Estimated by a model fitted to DFT

- cubic LuNiSb(110) with a NaCl-type ThSe(100) overlayer: ML-estimated r²SCAN+rVV10 (remark: this method failed a lab check: work of separation) work of separation (WoS) 1.7 J m-2
- cubic Si(100) with an orthorhombic ZrPtGe(100) overlayer: ML-estimated r²SCAN+rVV10 (remark: this method failed a lab check: work of separation) work of separation (WoS) 4.2 J m-2
- hexagonal ZnO(0001)A with a tetragonal CoSn2(100) overlayer: ML-estimated r²SCAN+rVV10 (remark: this method failed a lab check: work of separation) work of separation (WoS) 1.8 J m-2
- cubic HfW2(111) with a B2 ErMg(110) overlayer: ML-estimated r²SCAN+rVV10 work of separation (WoS) 3.7 J m-2